Approximate values from a learned model for real and hypothetical materials (not calculations).

## amorphous In39Se54S7
ML-r2SCAN+rVV10 results
remark: a learned potential made the glass
mass density (ρ): 5.4 g/cm³

## amorphous La48Nb29Ta23 oxide
ML-r2SCAN+rVV10 results
remark: a learned potential made the glass
mass density (ρ): 6.3 g/cm³